Surrogate-model predictions

[estimated HSE06] monoclinic ZrO2, complex of the Cu-on-Zr substitution and a single As atom replacing O at nearest-neighbour separation (remark: shallow levels aren't counted): transition level above valence band (-2/-3) = 3.36 eV
[ML-estimated HSE06] monoclinic HfO2, extra Mn atom between lattice sites as a nearest neighbour of one Zr atom in place of a host Hf atom (remark: shallow levels aren't counted): (+1/0) level measured from the valence band maximum = 3.41 eV
[ML-predicted HSE06] alpha-Al2O3 (R-3c), 1NN complex of a single Cr interstitial with a single C atom replacing Al: equilibrium binding energy at mid-gap = 2.18 eV
[surrogate HSE06] wurtzite GaN, Mo on Ga's site next to Ti on Ga's site (remark: shallow levels aren't counted): location of ε(+2/+1) above the valence band edge = 1.99 eV
[ML-estimated HSE06] 4H-SiC (P63mc), extra, interstitial C atom next to a Li interstitial (remark: shallow levels aren't counted): ε(+3/+2) − E_V = 0.21 eV
[estimated HSE06] silicon, nearest-neighbor pair of Be on the Si site and Ag in place of one Si atom: complex binding energy, Ag_Si(+1) + Be_Si(-2) + h⁺ → Ag_Si–Be_Si(0) = 1.8 eV